Surrogate-model predictions

Crystal  Functional  Remark  Work of separation [J/m^2]
I-42d CuGaSe2(103) on F-43m AlAs(110)  ML-estimated r²SCAN+rVV10  -  0.9
cubic TiN(100) on top of cubic LaMg(100)  ML-estimated r²SCAN+rVV10  -  1.4
P63/mmc Ti2AlN(0001) on Pca21 HfO2(110)  ML-estimated r²SCAN+rVV10  this method failed a lab check: work of separation  2.8
orthorhombic NiSi(111) on top of tetragonal Mo3B2(100)  ML-estimated r²SCAN+rVV10  -  5.2
tetragonal Hf3Si2(110) on top of tetragonal NbP(103)  ML-estimated r²SCAN+rVV10  -  3.9
Cmcm CaAg(010) on P4/mcc NbTe4(111)  ML-estimated r²SCAN+rVV10  -  1.6
tetragonal Ni3P(110) on top of orthorhombic CaCl2(100)  ML-estimated r²SCAN+rVV10  this method failed a lab check: work of separation  0.6
interface between Cu(111) and SiC(11−20) (4H structure)  ML-estimated r²SCAN+rVV10  this method failed its lab check  2.7
hexagonal Hf(10-10) on top of MAX-phase Zr2InN(0001)  ML-estimated r²SCAN+rVV10  -  3.6
cubic LaZn(110) on top of C-type Lu2O3(110)  ML-estimated r²SCAN+rVV10  this method failed a lab check: work of separation  2.1
I-4 Cu2ZnSnS4(001) on Fm-3m YN(100)  ML-estimated r²SCAN+rVV10  -  1.3
hexagonal Ru(0001) on top of tetragonal TeO2(101)  ML-estimated r²SCAN+rVV10  this method failed a lab check: work of separation  1.4
hexagonal ScB2(10-11) on top of orthorhombic BaAg2(112)  ML-estimated r²SCAN+rVV10  -  1.7
interface between Cu3Au(111) and Si-terminated W5Si3(110) (W5Si3 type)  ML-estimated r²SCAN+rVV10  this method has passed no lab check, and failed one on pairs that react  2.7
hcp Tl(10-10) on top of α-Ta(110)  ML-estimated r²SCAN+rVV10  -  2.2
fcc Cu(111) on top of cubic KHgF3(100)  ML-estimated r²SCAN+rVV10  this method failed a lab check: work of separation  2.2